# Approximate values from a learned model for known or invented materials (not first-principles results)

At the ML-r2SCAN meta-GGA level, Ti3GaCu4O8 (space group P312) shows an E_ZPE of 62 meV per atom.

According to ML-r2SCAN meta-GGA, BeAs2 (space group P41212) has an E_ZPE of 53 meV per atom.

At the ML-r2SCAN meta-GGA level, LaSr2SiN (space group Cmcm) shows an E_ZPE of 31 meV per atom.

According to ML-r2SCAN meta-GGA, Er3Si2S8I (space group P21) has an E_ZPE of 43 meV per atom.

At the ML-r2SCAN meta-GGA level, BaSrMgF6 (space group P-31c) shows an E_ZPE of 43 meV per atom.

According to ML-r2SCAN meta-GGA, CaTl2O4 (space group P21/c) has an E_ZPE of 49 meV per atom.

At the ML-r2SCAN meta-GGA level, SrGeV2F8 (space group I-4) shows an E_ZPE of 45 meV per atom.

At the ML-r2SCAN meta-GGA level, Al7Ge (space group Fm-3m) shows an E_ZPE of 38 meV per atom.

At the ML-r2SCAN meta-GGA level, Sr4Cu3AuO11 (space group C2/c) shows an E_ZPE of 54 meV per atom.

According to ML-r2SCAN meta-GGA, Ag3YF6 (space group P21/c) has an E_ZPE of 34 meV per atom.

At the ML-r2SCAN+U level, Mn2FeCrO6 (space group P1) shows an E_ZPE of 70 meV per atom.

At the ML-r2SCAN+rVV10 level, Mg2Al2Se5 (space group P-3m1) shows an E_ZPE of 36 meV per atom.

At the ML-r2SCAN+U level, FrMnCl3 (space group Pm-3m) shows an E_ZPE of 23 meV per atom.

According to ML-r2SCAN meta-GGA, CsSiAsTe (space group P-1) has an E_ZPE of 28 meV per atom.

At the ML-r2SCAN meta-GGA level, CaCuIr2O7 (space group P2/m) shows an E_ZPE of 67 meV per atom.

At the ML-r2SCAN meta-GGA level, Mo3S4 (space group Fd-3m) shows an E_ZPE of 46 meV per atom.

According to ML-r2SCAN+rVV10, SrCaSe2 (space group Cm) has an E_ZPE of 25 meV per atom.

At the ML-r2SCAN meta-GGA level, PdBi5 (space group I4/mcm) shows an E_ZPE of 13 meV per atom.

At the ML-r2SCAN meta-GGA level, GdAgO3 (space group R-3c) shows an E_ZPE of 52 meV per atom.

At the ML-r2SCAN meta-GGA level, LiMg2VNi2 (space group I41/amd) shows an E_ZPE of 43 meV per atom.

At the ML-r2SCAN+rVV10 level, CsSc3Sn7Te12 (space group R3m) shows an E_ZPE of 18 meV per atom.

At the ML-r2SCAN+U level, MoAsP5SeBr4O15 (space group Cc) shows an E_ZPE of 82 meV per atom.

At the ML-r2SCAN+rVV10 level, LaNiGa (space group P4/nmm) shows an E_ZPE of 23 meV per atom.

At the ML-r2SCAN meta-GGA level, Cs6SnRu2O12 (space group C2/m) shows an E_ZPE of 50 meV per atom.